Rough figures, taken from calculations and perturbed at random.

Approximate HSE predicts the (0/1−) thermodynamic transition level below the conduction band edge for the Si-Zr pair (Si_{Hf}–Zr_{Hf}) in m-HfO2 to be 1.1 eV.
Approximate HSE (1+/0) thermodynamic transition level below the conduction band edge for the La-F pair (La_{Hf}–F_{i}) in monoclinic HfO2 (P2_1/c) (remark: the host may rearrange around La_Hf–F_i(+1); a lower state of La_Hf–F_i(+1) may be missing; the host may rearrange around La_Hf–F_i(0)): 5.31 eV.
The value we adopt for the approximate HSE (2+/0) thermodynamic transition level below the conduction band edge of the Ca-vacancy pair (Ca_{Zr}–Va_{O}) in baddeleyite (O2Zr) (remark: the host may rearrange around Ca_Zr–v_O(+2); a lower state of Ca_Zr–v_O(+2) may be missing) is 4.04 eV.
If approximate HSE is used for a vacant Sn site (Va_{Sn}) in rutile O2Sn (P4_2/mnm) (remark: v_Sn(0) can rearrange into a lower defect; the host may rearrange around v_Sn(0); the host may rearrange around v_Sn(-1); v_Sn can rearrange into a lower defect), the resulting (0/1−) thermodynamic transition level below the conduction band edge is about 0.97 eV.
The approximate HSE data give the (0/1−) thermodynamic transition level below the conduction band edge for Au on Si's site next to Sb on Si's site in diamond cubic Si (Fd-3m) as about 0.51 eV.
Modelling the Ca-Li pair (Ca_{Ga}–Li_{Ga}) in GaN with approximate HSE, one finds that the (2−/3−) thermodynamic transition level below the conduction band edge is 1.0 eV.
Property: (2−/3−) thermodynamic transition level below the conduction band edge; system: the Ti-vacancy pair (Ti_{Mo}–Va_{Mo}) in 2H-MoS2 (P6_3/mmc) (remark: Ti_Mo–v_Mo(-3) may not be converged); approximate HSE value: about -0.21 eV.
For a system consisting of the Mg-N pair (Mg_{Zn}–N_{O}) in GaInO4Zn (P2/m, an ordered alloy) (remark: Mg_Zn–N_O(+5) has rearranged away from the named sites; Mg_Zn–N_O(+5) may not be converged; Mg_Zn–N_O(+4) has rearranged away from the named sites; Mg_Zn–N_O(+4) may not be converged), the approximate HSE (5+/4+) thermodynamic transition level below the conduction band edge is about 3.37 eV.
With exchange and correlation described by approximate HSE, the (0/1−) thermodynamic transition level below the conduction band edge for the vacancy-H pair (Va_{As}–H_{i}) in cubic AsB (F-43m) (remark: v_As–H_i(0) can rearrange into a lower defect; v_As–H_i(-1) can rearrange into a lower defect; v_As–H_i can rearrange into a lower defect) is 0.7 eV.
According to approximate HSE, the (6+/4+) thermodynamic transition level below the conduction band edge for a C-for-O substitution (C_{O}) in m-O2Zr (remark: C_O(+6) may not be converged; the host may rearrange around C_O(+4)) equals about 2.57 eV.
Modelling the Cl-Zn pair (Cl_{O}–Zn_{Cu}) in cuprite Cu2O with approximate HSE, one finds that the (1+/0) thermodynamic transition level below the conduction band edge is 2.29 eV.
For the N-O pair (N_{Si}–O_{i}) in Si, we find the approximate HSE (0/1−) thermodynamic transition level below the conduction band edge to be 0.30 eV.
Approximate HSE puts the (1+/0) thermodynamic transition level below the conduction band edge for the O-O pair (O_{C}–O_{C}) in diamond (C) at about 3.43 eV.
Here the (0/1−) thermodynamic transition level below the conduction band edge for the vacancy-vacancy pair (Va_{Zn}–Va_{Zn}) in OZn (remark: the host may rearrange around v_Zn–v_Zn(0); the host may rearrange around v_Zn–v_Zn(-1)) is given by approximate HSE as about 2.29 eV.
Applied to Al on Zr's site next to F on O's site in HfZrO4 (Pc, an ordered alloy), approximate HSE gives the (1+/0) thermodynamic transition level below the conduction band edge as about 5.2 eV.
